Surrogate-model predictions for materials that may not exist

Formula	Symmetry	System	Method	Energy of adsorption of OH (GGA-RPBE) [eV]
TiSn	Fm-3m	(100) surface plane	ML-RPBE	-0.73